Within ML-DFT-r2SCAN, largely disordered RuY on amorphous HfO₂, with 4.5 interfacial O atoms per nm² (remark: a learned potential made the glass) is found to have an unrelaxed work of separation of 3.83 J m⁻².
Fe on amorphous HfO₂ was studied in ML-DFT-r2SCAN (remark: a learned potential made the glass), where its unrelaxed work of separation equals 2.38 J m⁻².